Compound, Symmetry, System, Theory, Remark, Result
Ca2FeZn, "R3m, no. 160", -, ML-r²SCAN+rVV10, -, interband imaginary permittivity ε″ at 0.75 eV 38
Ba15Cu3Ni2Pd15, "I4/mmm, no. 139", -, ML-DFT (r2SCAN), -, maximum plasma energy ħω_p 2.1 eV
CeHf3Ir12Se32, "P2, no. 3", -, ML-r²SCAN+rVV10, -, width of the energy range where the principal components of Re ε differ in sign 0.00 eV
Zr20NbPt3Rh10, R-3, -, ML-DFT (r2SCAN), -, square root of the mean-square Fermi velocity 2.1 ×10⁵ m/s
Sr8NiPt2, "Pbam, no. 55", -, ML-DFT (r2SCAN), -, DOS at EF with SOC 0.52 per eV per atom
Ti7CrAl4N4, "P6_3mc, no. 186", -, ML-DFT (r2SCAN), -, square root of the mean-square Fermi velocity 2.3 ×10⁵ m/s
MnBe4PoTe3S, "Cmme, no. 67", -, ML-r²SCAN+rVV10, -, gravimetric heat capacity at constant volume (298 K) 0.29 J g⁻¹ K⁻¹
CaLa2HfO6, "R3, no. 146", -, ML-r²SCAN shifted to the HSE06 gap, -, "ideal solar cell efficiency η (thickness L = 0.5 μm, direct absorption) 0 %"
InAgSn2F10, Cmcm, -, ML-DFT (r2SCAN), -, single-crystal elastic constant C44 11 GPa
MgAl4CoBiIr3, "R-3m, no. 166", -, ML-DFT (r2SCAN), -, net spin moment 0.00 Bohr magnetons per atom
Hf4IrCu, P4/mmm, -, ML-DFT (r2SCAN), -, single-crystal elastic constant C13 117 GPa
Ca3ScAlSb4, "Pnma, no. 62", -, ML-r²SCAN+rVV10, -, single-crystal elastic constant C11 78 GPa
MgV2Ta9, "P4/mmm, no. 123", -, ML-DFT (r2SCAN), -, interband imaginary permittivity ε″ at 0.75 eV 69
La3Ta2Al12CuNi4, "P6_3/mmc, no. 194", -, ML-DFT (r2SCAN), "probably metallic, and in good metals electrons carry most of the heat", κ_min 1.1 W/mK
NaNdP2S6, "P2_1/c, no. 14", -, ML-r²SCAN shifted to the HSE06 gap, -, Abbe number 17
BiLuS3, "Pcca, no. 54", -, ML-r²SCAN + spin-orbit coupling, -, spin-orbit-induced spin splitting in the conduction band 0 meV
NaC4N3, "P-1, no. 2", -, ML-DFT (r2SCAN), -, Young's modulus E 16 GPa
Zn2Fe9Cu, "P4/mmm, no. 123", -, ML-DFT (r2SCAN), -, average speed of sound 2.8 km s⁻¹
La2PtZn2, C2/m, -, ML-DFT (r2SCAN), -, Re(ε) at 633 nm -9
C4H8BP4N5, "P-1, no. 2", -, ML-r²SCAN+rVV10, -, gap to the next-higher conduction band 0.1 eV
Ca3TiPd2, "P4/mmm, no. 123", -, ML-DFT (r2SCAN), -, interband imaginary permittivity ε″ at 1 eV 38
NaV2SSe3, P3m1, -, ML-r²SCAN+rVV10, -, magnetization 0.21 T
a-(TiO2)0.588(SiO2)0.282(La2O3)0.096(In2O3)0.034, -, -, ML-r²SCAN+rVV10, a learned potential made the glass, average cation CN 5.5
Lu4HfTi3O14, "P1, no. 1", -, ML-r²SCAN+U, -, estimated smallest direct gap 3.6 eV
LiU3O8, "Amm2, no. 38", at 300 kelvin, ML-DFT (r2SCAN), -, 50% quantile of the κL-weighted phonon frequency distribution 55 cm-1
Tl2Y2ZrSe6, "Fddd, no. 70", -, ML-r²SCAN+rVV10 and r²SCAN, -, maximum IR mode intensity 953 km/mol
MgTaN2, I41/amd, -, ML-r²SCAN+rVV10, -, "abs. cross section per particle volume (small sphere in water, 400–700 nm) 36 μm²/μm³"
La7Sc9Te7C7Se3, "P6_3mc, no. 186", -, ML-DFT (r2SCAN), -, me*[001] 1.7 m_0
ScRu2Zn2C, "P4/mmm, no. 123", -, ML-DFT (r2SCAN), -, "abs. cross section per particle volume (small sphere in water, 400–700 nm) 15 μm²/μm³"
La2GeAs, "Cmcm, no. 63", -, ML-DFT (r2SCAN), -, density of states at the Fermi level 0.45 per eV per atom
Ca3GeO, "Pm-3m, no. 221", Cl-on-O substitution, ML-r²SCAN with HSE06 band edges, further charges may be stable, (0/+) level's depth below the conduction band minimum 0.0 eV
Sr5OS4, "R-3m, no. 166", -, ML-hybrid DFT (HSE06), -, net spin moment 0.00 Bohr magnetons per atom